Values estimated by a neural network for materials that may not exist (not first-principles results).

With ML-RPBE, we obtain for the (11-20) surface plane of SrPdBi [P-6m2] a surface energy of 0.50 J m-2.
Calculations on the GaAs<sub>0.0625</sub>P<sub>0.9375</sub>/GaAs heterojunction, coherently strained to (001)-oriented Ge with ML-HSE06 with spin–orbit coupling (remark: this method failed a lab check) yield a valence band offset E<sub>v</sub>(first layer) − E<sub>v</sub>(second layer) of -0.24 eV.
Calculations on the In(101)–GaPO<sub>4</sub>(01−12) interface with ML-r2SCAN+rVV10 (remark: this method failed a lab check) yield an ideal work of separation of 0.54 J m-2.
With ML-r2SCAN with HSE06 band edges, we obtain for RhPb2 on SiGe(110) (remark: this method failed a lab check) an n-type Schottky barrier of 0.76 eV.
With ML-r²SCAN, we obtain for the (01-12) surface plane of La<sub>2</sub>NS [R-3m] an E<sub>vac</sub> − E<sub>F</sub> of 2.14 eV.
Calculations on BaCuGa<sub>2</sub>V [I-4m2] with ML-r²SCAN yield a formation energy from the elements of -0.24 eV atom⁻¹.
With ML-r2SCAN+rVV10 with HSE06 band edges, we obtain for In on Cd's site in Ag2CdSnSeS3 [Cm] (in the growth that favours it most) (remark: further charges may be stable) a formation energy (E<sub>F</sub> = E<sub>g</sub>/2) of 0.25 eV.
With ML-r²SCAN, we obtain for CuNi3Se4 [P-4m2] a predicted bandgap of 0.00 eV.
Calculations on 1L-SnO on an Au(110) electrode with ML-r2SCAN+rVV10 with HSE06 band edges (remark: this method failed a lab check) yield an n-type Schottky barrier of 1.60 eV.
Calculations on a Fm-3m Pt(100)/Cmce P(010) stack with ML-r2SCAN+rVV10 (remark: this method failed a lab check) yield an ideal work of separation of 2.79 J m-2.
Calculations on Sr4H7 [P-43m] with ML-r²SCAN yield a formation energy from the elements of -0.55 eV atom⁻¹.
With ML-r²SCAN, we obtain for Cs3TlNi2Te4 [Cmcm] a rigidity modulus of 9.2 GPa.
With ML-r²SCAN, we obtain for Li<sub>9</sub>Zn<sub>7</sub>N<sub>8</sub> [F-43m] an electron-phonon resistivity at 300 K of 33.6 μΩ-cm.
With ML-r2SCAN+rVV10, we obtain for the Pd(001)–ZnO(11−20) interface (remark: this method failed a lab check) an ideal work of separation of 1.64 J m-2.
With ML-r²SCAN, we obtain for BaScIO<sub>6</sub> [P312] a predicted bandgap of 3.12 eV.
With ML-r²SCAN, we obtain for Cs<sub>3</sub>Sr<sub>5</sub>As<sub>2</sub>Ru<sub>2</sub>O<sub>16</sub> [P-1] an incompressibility of 51.8 GPa.
With ML-r2SCAN+rVV10, we obtain for TiNb<sub>4</sub>WS<sub>12</sub> [Cmmm] an incompressibility of 50.4 GPa.
Calculations on Nb<sub>2</sub>Rh<sub>2</sub>GaSb [I-42d] (at a temperature of 300 K) with ML-r²SCAN yield a phonon thermal conductivity of the isotopically pure crystal of 18.1 W/m-K.
With ML-r²SCAN, we obtain for crystalline Hf3WN4 on amorphous Al2O3 (remark: a learned potential made the glass) an ideal work of separation with unrelaxed surfaces of 1.05 J m-2.
With ML-r2SCAN with HSE06's shift, we obtain for amorphous Zn35Al27In23Sn15 oxide (remark: a learned potential made the glass; this method failed a lab check) a predicted Tauc-plot optical bandgap of 2.69 eV.
Calculations on the (0001) surface plane of ordered YHf<sub>0.875</sub>Ti<sub>0.125</sub>H<sub>2</sub> [R-3m] with ML-r²SCAN yield an E<sub>vac</sub> − E<sub>F</sub> of 3.20 eV.
Calculations on the (101) surface plane of Y<sub>6</sub>ZnTe<sub>2</sub> [Pnma] with ML-r2SCAN+rVV10 yield an E<sub>vac</sub> − E<sub>F</sub> of 3.24 eV.
With ML-r2SCAN with HSE06 band edges, we obtain for an ErSi contact to ZnO(0001) (remark: this method failed a lab check; 4f levels left out) an n-type Schottky barrier of -0.59 eV.
Calculations on Si<sub>0.62</sub>Y<sub>0.33</sub>Bi<sub>0.05</sub>O<sub>0.417</sub>N<sub>0.929</sub> glass with ML-r2SCAN with HSE06's shift (remark: a learned potential made the glass; this method failed a lab check) yield a predicted Tauc-plot optical bandgap of 3.80 eV.